# Neural-network predictions for materials that may not exist (not first-principles results)

At the ML-r2SCAN+D3 level, As–Se–S glass (37 at.% As, 55 at.% Se and 8 at.% S) (remark: a learned potential made the glass) shows a predicted band gap excluding tail states of 1.74 eV.